To the reader: each result here is what a machine-learned model estimates the named functional would give, not a calculation or measurement. Some random noise has been added.

Based on surrogate r2SCAN+rVV10, the relaxed work of adhesion for an interface holding Cl at a dose of 8.0e14 cm^-2 between Cu(111) and HfSiO4(101) (zircon structure) (remark: this method failed a lab check: a work of adhesion's change between two substrates) is estimated at about 0.67 J/m².
For the In(101)/VSi-ended A15-type V3Si(001) boundary decorated with 2.8 atoms/nm² of B (remark: this method has passed no lab check, and failed one on pairs that react), surrogate r2SCAN+rVV10 gives the work of separation (relaxed separated slabs minus the joined interface, per unit area, with the impurity on its preferred side) as 2.23 J/m2.
The surrogate r2SCAN result for the relaxed work of separation (impurity left on the energetically preferred surface) of the Li(110)-on-ZrN(001) (rock salt structure) interface carrying 10.5 atoms of B per square nanometre (remark: not checked against measurements) is about 1.70 J/m2.
Density functional theory with surrogate r2SCAN+rVV10 puts the relaxed separation work for B-ended aluminium diboride-type ZrB2(0001) covered first with 1.29 ML of O and then with Pb(111) (remark: this method has passed no lab check, and failed one on pairs that react) at about 0.70 J/m².
Our surrogate r2SCAN estimate of the relaxed adhesion energy (work per area to split the interface, minimized over which surface keeps the impurity) for the Ni(111)-on-ZrO2(001) (tetragonal zirconia structure) interface carrying O at 0.73 monolayer coverage (remark: not checked against measurements) is about 0.60 J/m2.
The predicted film-substrate work of separation (including relaxation, with the impurity remaining on the surface where it is more stable) for the Ag(111)/baddeleyite-type ZrO2(-111) interface after the addition of 12.0 atoms of Al per square nanometre (remark: not checked against measurements), using surrogate r2SCAN, is 0.87 J/m².
If surrogate r2SCAN+rVV10 is used for Ti-ended Mn5Si3-type Ti5Si3(0001) coated with W(110), with H at an areal density of 6.3 nm^-2 at the boundary (remark: this method has passed no lab check, and failed one on pairs that react), the resulting work of separation after relaxation is about 3.1 J/m2.
We report the surrogate r2SCAN+rVV10 work of separation after relaxation for Cu3Au(111)/IrO2(110) (rutile structure) with N at a dose of 5.0e14 cm^-2 between film and substrate (remark: this method has passed no lab check, and failed one on pairs that react) as about 1.44 J/m2.
The table lists the surrogate r2SCAN+rVV10 interfacial work of separation for the Cu(111)/Ga2O3(100) (β-gallia structure) interface with P at 0.10 monolayer coverage (remark: this method failed a lab check: a work of adhesion's change between two substrates) as 0.4 J/m2.
For an overlayer of Cu(111) on Ta-ended TaN(0001) (tungsten carbide structure) with 11.5 atoms/nm² of Zr at the buried interface (remark: this method has passed no lab check, and failed one on pairs that react), surrogate r2SCAN+rVV10 gives the relaxed work of separation (cost per unit area of detaching the film, with the impurity on the more favourable face) as about 3.3 J/m2.
